Properties predicted by machine learning for real and hypothetical materials (not calculations):

- Ge with an a-Zr0.8Ge0.2O2 overlayer: ML-r2SCAN with hybrid band edges (remark: a learned potential made the glass; this method failed a lab check) conduction-band offset ΔEc (insulator minus the semiconductor) 2.16 eV
- amorphous Zr0.9Eu0.1O1.95 on AlGaAs2: ML-r2SCAN with hybrid band edges (remark: a learned potential made the glass; this method failed a lab check) conduction-band offset ΔEc (insulator minus the semiconductor) 0.86 eV
- amorphous ScYO3 on monolayer MoTe2: ML-r2SCAN with hybrid band edges (remark: a learned potential made the glass; this method failed a lab check) conduction-band offset ΔEc (insulator minus the semiconductor) 2.75 eV
- monolayer WS2 with an a-Zr0.6Dy0.4O1.8 overlayer: ML-r2SCAN with hybrid band edges (remark: a learned potential made the glass; this method failed a lab check; 4f levels left out) conduction-band offset ΔEc (insulator minus the semiconductor) 2.33 eV
- GaN with an a-Si0.6Al0.4O1.54N0.17 overlayer: ML-r2SCAN with hybrid band edges (remark: a learned potential made the glass; this method failed a lab check) conduction-band offset ΔEc (insulator minus the semiconductor) 3.57 eV
- amorphous Ho2O3 on GaN: ML-r2SCAN with hybrid band edges (remark: a learned potential made the glass; this method failed a lab check; 4f levels left out) conduction-band offset ΔEc (insulator minus the semiconductor) 1.23 eV
- amorphous Pr0.7Mg0.3O1.35 on SiGe: ML-r2SCAN with hybrid band edges (remark: a learned potential made the glass; this method failed a lab check; 4f levels left out) conduction-band offset ΔEc (insulator minus the semiconductor) 2.11 eV
- monolayer MoS2 with an a-VO1.82N0.45 overlayer: ML-r2SCAN with hybrid band edges (remark: a learned potential made the glass; this method failed a lab check) conduction-band offset ΔEc (insulator minus the semiconductor) 0.11 eV
- GaN with an a-Y0.9Ga0.1O1.5 overlayer: ML-r2SCAN with hybrid band edges (remark: a learned potential made the glass; this method failed a lab check) conduction-band offset ΔEc (insulator minus the semiconductor) 1.30 eV
- InP with an a-ScO1.29N0.14 overlayer: ML-r2SCAN with hybrid band edges (remark: a learned potential made the glass; this method failed a lab check) conduction-band offset ΔEc (insulator minus the semiconductor) 2.38 eV
- 4H-SiC with an a-Al0.7Zn0.3O1.35 overlayer: ML-r2SCAN with hybrid band edges (remark: a learned potential made the glass; this method failed a lab check) conduction-band offset ΔEc (insulator minus the semiconductor) 0.07 eV
- InAlAs2 with an a-Ba0.9Ti0.1O1.1 overlayer: ML-r2SCAN with hybrid band edges (remark: a learned potential made the glass; this method failed a lab check) conduction-band offset ΔEc (insulator minus the semiconductor) 1.09 eV
- GaAs with an a-Si0.7Zr0.3O2 overlayer: ML-r2SCAN with hybrid band edges (remark: a learned potential made the glass; this method failed a lab check) conduction-band offset ΔEc (insulator minus the semiconductor) 3.07 eV
- monolayer WSe2 with an a-Er0.6Zr0.4O1.7 overlayer: ML-r2SCAN with hybrid band edges (remark: a learned potential made the glass; this method failed a lab check; 4f levels left out) conduction-band offset ΔEc (insulator minus the semiconductor) 2.25 eV
- amorphous La0.9Be0.1O1.45 on GaN: ML-r2SCAN with hybrid band edges (remark: a learned potential made the glass; this method failed a lab check) conduction-band offset ΔEc (insulator minus the semiconductor) 1.75 eV
- GaN with an a-Sn0.9La0.1O1.95 overlayer: ML-r2SCAN with hybrid band edges (remark: a learned potential made the glass; this method failed a lab check) conduction-band offset ΔEc (insulator minus the semiconductor) -0.99 eV
- 4H-SiC with an a-Dy2Zr2O7 overlayer: ML-r2SCAN with hybrid band edges (remark: a learned potential made the glass; this method failed a lab check; 4f levels left out) conduction-band offset ΔEc (insulator minus the semiconductor) 0.23 eV
- InAlAs2 with an a-Si0.9Sr0.1O1.9 overlayer: ML-r2SCAN with hybrid band edges (remark: a learned potential made the glass; this method failed a lab check) conduction-band offset ΔEc (insulator minus the semiconductor) 3.00 eV
- amorphous GeMgO3 on SiGe3: ML-r2SCAN with hybrid band edges (remark: a learned potential made the glass; this method failed a lab check) conduction-band offset ΔEc (insulator minus the semiconductor) 1.35 eV
- GaN with an a-Ga0.8Ba0.2O1.4 overlayer: ML-r2SCAN with hybrid band edges (remark: a learned potential made the glass; this method failed a lab check) conduction-band offset ΔEc (insulator minus the semiconductor) 0.78 eV
- GaN with an a-Si0.9Mg0.1O1.9 overlayer: ML-r2SCAN with hybrid band edges (remark: a learned potential made the glass; this method failed a lab check) conduction-band offset ΔEc (insulator minus the semiconductor) 3.89 eV
- InP with an a-Sc0.8Hf0.2O1.37N0.15 overlayer: ML-r2SCAN with hybrid band edges (remark: a learned potential made the glass; this method failed a lab check) conduction-band offset ΔEc (insulator minus the semiconductor) 2.41 eV
- Si with an a-Si0.9Lu0.1O1.95 overlayer: ML-r2SCAN with hybrid band edges (remark: a learned potential made the glass; this method failed a lab check) conduction-band offset ΔEc (insulator minus the semiconductor) 2.81 eV
- Si with an a-Nd0.7Ti0.3O1.65 overlayer: ML-r2SCAN with hybrid band edges (remark: a learned potential made the glass; this method failed a lab check; 4f levels left out) conduction-band offset ΔEc (insulator minus the semiconductor) 1.57 eV